Rough figures, taken from calculations and perturbed at random

Task: estimate the approximate r2SCAN result for the +2 state of mobile interstitial S in rhombohedral YOF (remark: In r2SCAN a form with the displaced host atom further from the guest, or the host further rearranged, lies up to 0.6 eV below the lowest compact form; In r2SCAN the search met a form with two or more host atoms on other elements' sites, 2.3 eV under the path's top).
Answer: migration barrier (within the (0 0 1) plane) 2.12 eV

Q: What does approximate HSE06 give for a gallium atom occupying a silicon site in 4H-SiC?
A: The position of the 0/-1 level above the VBM is 0.54 eV.

Q: What does approximate HSE06 give for the Si_Hf-W_Hf complex in baddeleyite-type HfO2 (remark: some electrons of Si_Hf(-2) may be the host's own)?
A: The binding energy (positive if they attract) (Si_Hf(-2) + W_Hf(-1) + e⁻ → Si_Hf–W_Hf(-4)) is -0.72 eV.

Q: What does approximate HSE06 give for W on In's site next to interstitial O in crystalline InGaZnO4, with Ga and Zn ordered in rows (remark: the host may rearrange around W_In–O_i(0))?
A: The pair binding energy at total charge 0 is 2.64 eV.

Q: What does approximate HSE06 give for a vacant O site next to Si occupying one Hf site in HfZrO4 (space group Pc) (an ordered alloy)?
A: The binding energy (positive if they attract) (Si_Hf(0) + v_O(+2) → Si_Hf–v_O(+2)) is 1.58 eV.

Task: estimate the approximate HSE06 result for P on Si's site next to interstitial H in silicon.
Answer: E_B (neutral) 1.34 eV

Task: estimate the approximate HSE06 result for N on O's site next to Si on Y's site in cubic Y2O3.
Answer: energy released by the reaction N_O(+2) + Si_Y(+1) → N_O–Si_Y(+3) 1.12 eV

Task: estimate the approximate HSE06 result for C on the Si sublattice adjacent to substitutional O on the N site in β-Si3N4 (remark: C_Si–O_N(-7) can rearrange into a lower defect; the host may rearrange around C_Si–O_N(-7); C_Si–O_N(-7) may not be converged; some electrons of C_Si–O_N(-7) may be the host's own; C_Si(-4) can rearrange into a lower defect; some electrons of C_Si(-4) may be the host's own; C_Si(-4) may not be converged; the host may rearrange around O_N(-3); some electrons of O_N(-3) may be the host's own).
Answer: binding energy associated with C_Si(-4) + O_N(-3) → C_Si–O_N(-7) 0.28 eV